# Approximate values from a learned model for known or invented materials (not simulated directly)

Calculations on Br1 Na5 Se2 in R-3m with ML-r²SCAN+rVV10 yield a bulk elastic modulus of 23.5 GPa.

With ML-r²SCAN+rVV10, we obtain for single-layer PdS2 supported on IrO2 (110) an unrelaxed W_sep of 0.80 J/m².

Calculations on a Tb(W) center in Br4 O1 W1 in I4 with ML-HSE (remark: further charges may be stable; 4f levels left out) yield a charge-state transition level (0/-) referenced to the VBM of 0.24 eV.

Calculations on amorphous Ge26Se74 with an ML model of a learned potential yield a mass density of 3.88 g/cm³.

With ML-r²SCAN+rVV10, we obtain for As2 Ga4 Se1 Si1 in I-42m an isotopically pure average lattice thermal conductivity at room temperature (r2SCAN, BTE) of 16.3 W/m·K.

Calculations on Bi4 O9 Sr3 in P21/m with ML-r²SCAN and r²SCAN+rVV10 yield a low-frequency dielectric constant of 14.8.

Calculations on single-layer arsenene supported on Tl (10-10) with ML-r²SCAN+rVV10 yield an unrelaxed W_sep of 0.42 J/m².

Calculations on Co migration by the vacancy mechanism in TbCo6Ge6 in P6/mmm (path: the easiest) with ML-r²SCAN on a learned potential's paths yield a migration energy ΔEm of 1.70 eV.